formula & symmetry & system & method & ionization potential [eV] \\
\hline
HgRbCl3 & R-3 & (0001) surface & ML-r²SCAN+rVV10 & 6.9 \\